Output of a DFT surrogate for possibly hypothetical materials.

When Ga_i in As5Ba3Ga3 (R-3c) (in the growth that favours it most) is calculated with ML-r2SCAN+rVV10 with HSE06 band edges (remark: further charges may be stable), the defect formation energy with EF halfway between the VBM and CBM is 1.36 eV.

We ran ML-r2SCAN with HSE06 band edges on Te_i in Ca5OTe4 (I-4m2) (in the growth that favours it most) (remark: further charges may be stable) and found that its defect formation energy with EF halfway between the VBM and CBM is 1.76 eV.

We ran ML-r2SCAN with HSE06 band edges on V_Cl in samarium oxychloride (R-3m) (in the growth that favours it most) (remark: further charges may be stable) and found that its defect formation energy with EF halfway between the VBM and CBM is -0.76 eV.

When Li_Mg in BeMgTe2 (I-42d) (in the growth that favours it most) is calculated with ML-r2SCAN+rVV10 with HSE06 band edges (remark: further charges may be stable), the defect formation energy with EF halfway between the VBM and CBM is -0.16 eV.

When Cr on In's site in LiIn2AgTeSe3 (C2) is calculated with an ML model of the study of a defect (r2SCAN, against HSE06's band edges) (remark: further charges may be stable), the defect formation energy (DFE) with EF at the center of the band gap, under defect-favoring growth conditions is 1.49 eV.

When In on Ag's site in Ag2InGaTe4 (I-4) (in the growth that favours it most) is calculated with ML-r2SCAN+rVV10 with HSE06 band edges (remark: further charges may be stable), the defect formation energy with EF halfway between the VBM and CBM is 0.94 eV.

We ran ML-r2SCAN with HSE06 band edges on P on S's site in Pt2HgGeS4 (I-42m) (in the growth that favours it most) (remark: further charges may be stable) and found that its defect formation energy with EF halfway between the VBM and CBM is 0.97 eV.

When Ce_Li in α-pentalithium aluminate (in the growth that favours it most) is calculated with ML-r2SCAN with HSE06 band edges (remark: further charges may be stable), the defect formation energy with EF halfway between the VBM and CBM is 1.14 eV.